# Estimates from a network trained on simulations for known or invented materials (not calculations)

Crystal & Symmetry & System & Theory & Lattice thermal conductivity κl in the absence of isotopic disorder [W/(m·K)] \\
\hline
TmCuTe₂ (thulium copper telluride) & No. 156 & 300 K & ML-r2SCAN+rVV10 & 3.6 \\
CH₄ON₂ & No. 113 & 300 K & ML-r2SCAN & 4.4 \\
MgBe₃Se₄ (magnesium beryllium selenide) & No. 115 & 300 K & ML-r2SCAN+rVV10 & 34 \\
InBeGeN₃ & No. 9 & 300 K & ML-r2SCAN & 27.8 \\